Learned estimates of DFT results for real and hypothetical materials (not simulated directly).

Formula	Symmetry	Case	Functional	Formation energy [eV]
Mo4LiN5	R3m	neutral nitrogen vacancy (VN), N-rich	ML-r²SCAN	1.42
TiBaNa2O4	I-42m	neutral oxygen vacancy (VO), O-rich	ML-r²SCAN	6.24
Sc2Lu2C3	I213	neutral carbon vacancy (VC), C-rich	ML-r²SCAN	1.82
Zn3PrP3	P1	neutral praseodymium vacancy (VPr), Pr-rich	ML-r2SCAN+rVV10	5.64